The material of interest, ThMg2Ge2 (I4/mmm, tetragonal), has an ML-estimated average atomic volume of 22 Å³.